Estimates for ideal, clean interfaces

Ni₃N(101̄1) grown on YZn(111) was studied in ML-estimated r2SCAN+rVV10, where its work of separation (WoS) equals 4.2 J m-2.
VTc(100) grown on TlSbTe₂(112̄0) was studied in ML-estimated r2SCAN+rVV10 (remark: this method failed a lab check: work of separation), where its work of separation (WoS) equals 2.5 J m-2.
Within ML-estimated r2SCAN+rVV10, V₂C(010) grown on AgAuF₄(101) (remark: this method failed a lab check: work of separation) is found to have a work of separation (WoS) of 4 J m-2.
Xe(111) grown on Ca₃SiO(110) was studied in ML-estimated r2SCAN+rVV10, where its work of separation (WoS) equals 0.2 J m-2.